Estimates for ideal, clean interfaces

LaZn(111)/Ti3O(10-10) interface
functional: ML-predicted r2SCAN+rVV10
work of separation: 2.72 J/m²

ScAl3(110)/δ-NbN(100) interface
functional: ML-predicted r2SCAN+rVV10
work of separation: 1.92 J/m²

I4/mmm In(001) on P43212 Y2Ge2O7(001)
functional: ML-predicted r2SCAN+rVV10
remark: this method failed a lab check: work of separation
work of separation: 0.7 J/m²

ZrCoBi(110)/AlNbO4(110) interface
functional: ML-predicted r2SCAN+rVV10
work of separation: 1.64 J/m²

ScRh3(100)/Co2MnGe(100) interface
functional: ML-predicted r2SCAN+rVV10
work of separation: 5.64 J/m²

Cmcm TiSi2(010) on P42/mmc PtS(101)
functional: ML-predicted r2SCAN+rVV10
remark: this method failed a lab check: work of separation
work of separation: 2.69 J/m²

film of Ni(001) on anti-CdI2-type Nb2C(01−12)
functional: ML-predicted r2SCAN+rVV10
remark: this method has passed no lab check, and failed one on pairs that react
work of separation: 4.03 J/m²

HoTe(100)/Cu2ZnGeTe4(001) interface
functional: ML-predicted r2SCAN+rVV10
remark: this method failed a lab check: work of separation
work of separation: 1.15 J/m²

Pd3Sn(111)/ScAl3N4(010) [wurtzite (11-20)] interface
functional: ML-predicted r2SCAN+rVV10
remark: this method failed a lab check: work of separation
work of separation: 1.73 J/m²

Ca(110)/RuO2(100) interface
functional: ML-predicted r2SCAN+rVV10
work of separation: 4.59 J/m²

LaTe(100)/Ba3GeO(010) interface
functional: ML-predicted r2SCAN+rVV10
remark: this method failed a lab check: work of separation
work of separation: 0.64 J/m²

CaCd2P2(10-11)/hexagonal GaN(10-10) interface
functional: ML-predicted r2SCAN+rVV10
work of separation: 1.14 J/m²

R-3m PtCoO2(01-12) on P-3m1 TiTe2(0001)
functional: ML-predicted r2SCAN+rVV10
work of separation: 0.58 J/m²

VB2(10-12)/CaBr2(010) interface
functional: ML-predicted r2SCAN+rVV10
remark: this method failed a lab check: work of separation
work of separation: 1.11 J/m²

RuO2(110)/NbRuSb(110) interface
functional: ML-predicted r2SCAN+rVV10
remark: this method failed a lab check: work of separation
work of separation: 2.72 J/m²

NiSi2(110)/CaSnF6(01-12) interface
functional: ML-predicted r2SCAN+rVV10
remark: this method failed a lab check: work of separation
work of separation: 0.4 J/m²

Cmc21 Al4CO4(010) on Fm-3m MgO(100)
functional: ML-predicted r2SCAN+rVV10
work of separation: 0.71 J/m²

MgSc2S4(110)/NaMgF3(001) interface
functional: ML-predicted r2SCAN+rVV10
work of separation: 0.74 J/m²

Pm-3m NdCd(100) on Fm-3m NaF(100)
functional: ML-predicted r2SCAN+rVV10
remark: this method failed a lab check: work of separation
work of separation: 0.41 J/m²

Fd-3m TiW(100) [bcc (100)] on P42/mnm ZnSb2O6(100)
functional: ML-predicted r2SCAN+rVV10
remark: this method failed a lab check: work of separation
work of separation: 4.43 J/m²

PdS2(001)/DyCl3(001) interface
functional: ML-predicted r2SCAN+rVV10
work of separation: 0.18 J/m²

Zr3O(10-11)/Mo2GaC(0001) interface
functional: ML-predicted r2SCAN+rVV10
work of separation: 3.68 J/m²

TaRu(101)/HgIn(01-12) interface
functional: ML-predicted r2SCAN+rVV10
work of separation: 2.48 J/m²

Au(111)/ZrGeO4(001) interface
functional: ML-predicted r2SCAN+rVV10
remark: this method failed a lab check: work of separation
work of separation: 0.61 J/m²